About these data: all values are estimated by a machine-learned model of the named method and are neither calculated nor measured. Some random noise has been added.

In the case of the complex formed when an interstitial cobalt atom joins a vacant site bordered by four Zn in substitutional positions in diamond-cubic Ge, the trap binding energy (last interstitial only, all species neutral, positive if trapped) from surrogate HSE06 is about 1.7 eV.
Turning to tantalum at an interstitial site at the interface that Si(001) forms with PdAs2 (remark: an idealized interface), the surrogate r2SCAN dopant segregation energy (best interface site relative to the semiconductor interior, negative if the interface is preferred) amounts to about -2.6 eV.
Entry for the silicon-indium pair (Si_O–In_Ga) in beta-Ga2O3: surrogate HSE06 pair binding energy (> 0 is attractive) for neutral defects = -0.1 eV.
With exchange and correlation described by surrogate r2SCAN, the work of separation after relaxation for TaN(10-11) (ε-TaN structure) covered first with 0.59 ML of oxygen and then with Os(0001) (remark: not checked against measurements) is 0.45 J m⁻².
At the surrogate HSE06 level, the binding energy of the complex (positive means attraction) for neutral defects for the hafnium–vacancy complex (Hfᵢ–V(Sb)) in zinc-blende GaSb (F4̄3m, No. 216) is 2.3 eV.
